Crystal, Symmetry, Case, Theory, Remark, Result
Bi2O6PdRa, #14, at 300 K, ML-r²SCAN, -, wave-like tunneling share of κL in percent 22
ordered MgSe0.5S0.5, #62, -, ML-HSE, -, magnetic moment 0.00 Bohr magnetons per atom
TiN (100) [Fm-3m]/Nb (110) [Im-3m], -, -, ML-r2SCAN+rVV10, -, shortest nearest-neighbor distance across the interface 2.2 Å
Cs3Cd2Cl7, I4/mmm, -, ML-r2SCAN+rVV10, -, predicted derivative of the smallest direct gap with respect to ln V -2.5 eV
Cu3AuTiTe4, P-43m, -, ML-r2SCAN+rVV10, -, highest LO phonon frequency at Γ 289 1/cm
oP10-B4Fe, -, -, ML-r²SCAN, -, phonon free energy at 100 K 102 meV per atom
Au2F19Pt2Y3, #2, -, ML-r2SCAN+rVV10, -, cohesive energy with SOC 4.6 eV/atom
B6Fe2La6Mg9Pt21, #166, -, ML-r²SCAN, -, ρ 12 g cm⁻³
CoMn2Ni, #119, -, ML-r²SCAN, -, R(650 nm) 57 %
Au4In2Sc3Si2, #160, -, ML-r²SCAN, -, energy width ΔE of the hyperbolic window 0.00 eV
Hg2Mg3Te6Zn, #111, at 300 K, ML-r2SCAN+rVV10, -, median mean free path (MFP) of heat-conducting phonons 23 nm
TmNi6P3, Fm-3m, -, ML-r²SCAN, -, interband imaginary permittivity ε″ at 1.25 eV 21
Cl9CoMg2Tl3, #164, -, ML-r2SCAN+U shifted to the HSE06 gap, -, α at 589 nm (direct transitions only) 0 per μm
Cu2ZnSiTe4, I-4, Cu vacancy, ML-r2SCAN with HSE06 band edges, further charges may be stable, (0/1−) charge transition level below the CBM 1.3 eV
AuBa2Ca4Ga3Rh4Sb4, #115, -, ML-r²SCAN, -, energy of the lowest plasmon mode 12 eV
V2CoOs, P4/mmm, -, ML-r²SCAN, -, logarithmic volume derivative of the magnetic moment 2.0